Estimated by a model fitted to DFT

I4/mmm In(001) on R-3m AgScO2(0001)
functional: ML-r²SCAN+rVV10
remark: this method failed a lab check: work of separation
work of separation: 2.32 J/m²

hexagonal MoP(0001) deposited on tetragonal MoB(001)
functional: ML-r²SCAN+rVV10
work of separation: 5.59 J/m²

cubic Ti2C(111) deposited on TaN(10-11) [P-6m2]
functional: ML-r²SCAN+rVV10
work of separation: 4.4 J/m²

Fm-3m HfC(100) on Im-3m Ta(111)
functional: ML-r²SCAN+rVV10
work of separation: 3.63 J/m²

cubic CoSi(100) deposited on tetragonal KGa3(112)
functional: ML-r²SCAN+rVV10
remark: this method failed a lab check: work of separation
work of separation: 1.98 J/m²

rhombohedral PdCoO2(0001) deposited on ilmenite-type CaSnO3(01-12)
functional: ML-r²SCAN+rVV10
remark: this method failed a lab check: work of separation
work of separation: 2.19 J/m²

Pm-3m ZrRh3(110) on Cmcm HfGe2(010)
functional: ML-r²SCAN+rVV10
work of separation: 4.7 J/m²

orthorhombic Sn2S3(001) deposited on SiO2(101) [I-42d]
functional: ML-r²SCAN+rVV10
work of separation: 1.46 J/m²

Zr(0001) deposited on OsB2(110) (ruthenium diboride type)
functional: ML-r²SCAN+rVV10
remark: this method has passed no lab check, and failed one on pairs that react
work of separation: 5.07 J/m²

P63/mmc Hf(10-11) on Fm-3m TaC(100)
functional: ML-r²SCAN+rVV10
work of separation: 3.8 J/m²

cubic BeS(111)A deposited on trigonal Sm2O2S(0001)
functional: ML-r²SCAN+rVV10
work of separation: 1.59 J/m²

hexagonal PdTe(10-10) deposited on double perovskite Ca3WO6(10-1)
functional: ML-r²SCAN+rVV10
remark: this method failed a lab check: work of separation
work of separation: 0.6 J/m²

rhombohedral CdCl2(0001) deposited on monoclinic La2SiO5(010)
functional: ML-r²SCAN+rVV10
work of separation: 0.37 J/m²

tetragonal MnIr(110) deposited on cubic ScB12(100)
functional: ML-r²SCAN+rVV10
work of separation: 4.69 J/m²

hexagonal C(0001) deposited on NaCl-type TbAs(100)
functional: ML-r²SCAN+rVV10
work of separation: 0.09 J/m²

hexagonal YSi2(10-10) deposited on spinel ZnCr2O4(100)
functional: ML-r²SCAN+rVV10
remark: this method failed a lab check: work of separation
work of separation: 2.09 J/m²